Machine-learning estimates, not calculations

Crystal  Space group  System  Method  Remark  Result
fluorite CeO2  -  B on Ce's site next to N on O's site  ML-estimated HSE06  -  stabilization energy of the pair in B_Ce(-1) + N_O(-1) → B_Ce–N_O(-2) 0.48 eV
SiGe  F-43m  interstitial Nb diffusion, ordered zinc-blende, charge +4  ML-predicted r2SCAN  -  activation energy for migration 1.87 eV
wurtzite ZnO  P63mc  C atom occupying a Zn site beside a Br atom occupying an O site  ML-predicted HSE06  shallow levels aren't counted  transition level above valence band (+3/+1) 1.5 eV
diamond cubic Si  Fd-3m  silver on the silicon site next to a Si_i interstitial  ML-HSE06  -  complex binding energy, Ag_Si(0) + Si_i(+1) → Ag_Si–Si_i(+1) 3.14 eV